compound	space group	case	functional	remark	result
NaDyMgWO6	Pc, monoclinic	(010) face	ML-r²SCAN	-	surface energy 1.22 J/m2
CoF2	C2/m	-	ML-r²SCAN	-	mean electron mass 13.0 m_e
amorphous Zr0.41Si0.39Nb0.2O0.96N0.76	-	-	ML-r2SCAN+rVV10	a learned potential made the glass	density 4.58 g/cm³
LiKPuCl6	P-31c, trigonal	-	ML-HSE06	-	predicted band gap 2.82 eV
Y3ScSi3	P2, monoclinic	-	ML-r²SCAN	-	shear modulus 56 GPa
amorphous ZnO–In2O3–Al2O3 (79.5 mol% ZnO, 16.9 mol% In2O3, 3.6 mol% Al2O3)	-	-	ML-r²SCAN	a learned potential made the glass	static dielectric constant 13.3
CrRuS	P-62m, hexagonal	-	ML-r²SCAN	-	predicted band gap 0.00 eV
SrFeNiAs3O11	Cmcm, orthorhombic	migration of the strontium vacancy, ion charge: 2, path: the easiest	ML-r2SCAN on a learned potential's paths	-	migration barrier 2.07 eV
Mg2SnSiP4	I-4, tetragonal	phosphorus-site vacancy	ML-r2SCAN with HSE06 band edges	further charges may be stable	transition level above valence band (0/-1) 1.56 eV
GaNbMoO7	Cc, monoclinic	-	ML-r2SCAN+rVV10	-	predicted band gap 2.43 eV
PrNiSbO6	P312, trigonal	-	ML-r²SCAN	-	mean electron mass 3.2 m_e
Sc5N7	P-1	-	ML-r2SCAN+rVV10, quasi-harmonic to first order	-	mean linear thermal expansion at 300 K by r2SCAN 8.6 10⁻⁶/K